Crystal	Space group	Method	SOC-induced conduction-band spin splitting [meV]
BiCuO2	Immm	ML-r2SCAN + SOC	0
InAsO4	I4_1/a	ML-r2SCAN + SOC	0
Sr3BeO4	Cmmm	ML-r2SCAN + SOC	0
V2WO8	Cmm2	ML-r2SCAN + SOC	0
(ClTl2)BF4	Cc	ML-r2SCAN + SOC	54
Na2RhBH6	Cm	ML-r2SCAN + SOC	2
CuBiSe	Pnma	ML-r2SCAN + SOC	0
Cs2Th2BiBS8	P-3	ML-r2SCAN + SOC	0